Machine-learning estimates, not calculations

Crystal & Space group & System & Method & Binding energy (positive if they attract) (Ni_i(0) + O_i(0) → Ni_i–O_i(0)) [eV] \\
\hline
CuAu-I ordered InGaAs2 & P-4m2 & Ni_i-O_i complex, an ordered alloy & surrogate HSE06 & 0.31 \\